To the reader: each result here is what a machine-learned model estimates the named functional would give, not a calculation or measurement. Some random noise has been added.

In the estimated r2SCAN+rVV10 description of Rh(111) bonded to α-cristobalite-structured SiO2(111) with 6.7e14 atoms/cm² of carbon in between (remark: this method failed a lab check: a work of adhesion's change between two substrates), the relaxed work of separation (cost per unit area of detaching the film, with the impurity on the more favourable face) is about 0.9 J m⁻².
The estimated r2SCAN+rVV10 prediction for the impurity-modified work of separation of a film of Cu(001) on Pd2Si(11-21) with 2.8e14 atoms/cm² of nitrogen at the interface (remark: this method has passed no lab check, and failed one on pairs that react) is 2.48 J m⁻².
Based on estimated r2SCAN+rVV10, the work of separation (relaxed separated slabs minus the joined interface, per unit area, with the impurity on its preferred side) for Cr(110) deposited over hydrogen at 0.20 monolayer coverage on NbB(111) (remark: this method has passed no lab check, and failed one on pairs that react) is estimated at 4.0 J m⁻².
Within the estimated r2SCAN+rVV10 approximation, the work of adhesion (energy per area to part the interface into relaxed surfaces, leaving the impurity where the energy is lower) for Ti5Si3(10-10) covered first with manganese at a dose of 9.7e14 cm^-2 and then with In(101) (remark: this method has passed no lab check, and failed one on pairs that react) takes the value about 3.16 J m⁻².
The predicted work of separation (relaxed separated slabs minus the joined interface, per unit area, with the impurity on its preferred side) for a film of Pd(001) on Pd-terminated PdCoO2(0001) with 0.64 ML of boron at the interface (remark: this method has passed no lab check, and failed one on pairs that react), using estimated r2SCAN+rVV10, is 4.5 J m⁻².
The estimated r2SCAN+rVV10 prediction for the relaxed work of separation (impurity left on the energetically preferred surface) of the Pt(001)/Pd-terminated PdCoO2(0001) junction incorporating chlorine at a dose of 4.9e14 cm^-2 (remark: this method has passed no lab check, and failed one on pairs that react) is 0.9 J m⁻².
Estimated r2SCAN+rVV10 predicts the work of separation (relaxed, with the impurity staying on whichever surface gives the lower energy) for a film of AgMg(110) on CoSi2(111) with 8.2 atoms of magnesium per square nanometre at the interface (remark: this method has passed no lab check, and failed one on pairs that react) to be 2.1 J m⁻².
With exchange and correlation described by estimated r2SCAN+rVV10, the interfacial work of separation (both surfaces relaxed, impurity retained by the one that binds it more strongly) for In(101) deposited over an amount of chromium equivalent to 0.20 ML on Al-terminated Ta2AlC(0001) (remark: this method has passed no lab check, and failed one on pairs that react) is 2.0 J m⁻².
